Machine-learning estimates, not calculations

| Compound | Method | Remark | Result |
|---|---|---|---|
| film of cubic LaNi₂ (111) on tetragonal NbGa₃ (001) | estimated r²SCAN+rVV10 | - | work per unit area to separate the interface into two free surfaces 2.38 J m⁻² |
| P4/mmm MnPt(101) on P63/m PrBr3(11-20) | estimated r²SCAN+rVV10 | this method failed a lab check: work of separation | work per unit area to separate the interface into two free surfaces 0.4 J m⁻² |
| film of rhombohedral Ni₃C (112̄3) on cubic YbHg (111) | estimated r²SCAN+rVV10 | - | work per unit area to separate the interface into two free surfaces 2.7 J m⁻² |
| film of hexagonal WN (0001) on orthorhombic AlGaN₂ (100) [wurtzite (11-20)] | estimated r²SCAN+rVV10 | this method failed a lab check: work of separation | work per unit area to separate the interface into two free surfaces 4.4 J m⁻² |
| P-3m1 Ti2O(10-10) on Im-3m Na(110) | estimated r²SCAN+rVV10 | - | work per unit area to separate the interface into two free surfaces 1.23 J m⁻² |
| film of orthorhombic HfGe₂ (001) on cubic PrHg (110) | estimated r²SCAN+rVV10 | - | work per unit area to separate the interface into two free surfaces 1.92 J m⁻² |
| Pnma NiSi(001) on R-3c InF3(01-12) | estimated r²SCAN+rVV10 | this method failed a lab check: work of separation | work per unit area to separate the interface into two free surfaces 1.27 J m⁻² |
| film of monoclinic Pt₅Se₄ (001) on cubic BP (100) | estimated r²SCAN+rVV10 | this method failed a lab check: work of separation | work per unit area to separate the interface into two free surfaces 2.1 J m⁻² |
| film of tetragonal SnF₄ (001) on orthorhombic GdGaO₃ (001) | estimated r²SCAN+rVV10 | - | work per unit area to separate the interface into two free surfaces 1.62 J m⁻² |
| Al (111)–Pb-terminated PbTiO₃ (100) interface | estimated r²SCAN+rVV10 | this method failed a lab check: a work of adhesion's change between two substrates | reversible work per unit area to separate the interface into two free surfaces 0.72 J m⁻² |
| film of orthorhombic FeAl₆ (001) on tetragonal AlInAs₂ (100) [zincblende (110)] | estimated r²SCAN+rVV10 | this method failed a lab check: work of separation | work per unit area to separate the interface into two free surfaces 1.28 J m⁻² |
| Fd-3m LaRu2(100) on Pnma IrGe(011) | estimated r²SCAN+rVV10 | - | work per unit area to separate the interface into two free surfaces 3.38 J m⁻² |
| Pm-3m PrMg(110) on P63/mmc TlInS2(0001) | estimated r²SCAN+rVV10 | this method failed a lab check: work of separation | work per unit area to separate the interface into two free surfaces 0.77 J m⁻² |
| F-43m CdSe(111)A on Pnma GeS(100) | estimated r²SCAN+rVV10 | - | work per unit area to separate the interface into two free surfaces 0.35 J m⁻² |
| Pbam Ru5Si3(010) on I-42d AgGaS2(110) | estimated r²SCAN+rVV10 | this method failed a lab check: work of separation | work per unit area to separate the interface into two free surfaces 2.07 J m⁻² |
| P63/mmc ZrNi3(0001) on Fm-3m Co(111) | estimated r²SCAN+rVV10 | - | work per unit area to separate the interface into two free surfaces 4.09 J m⁻² |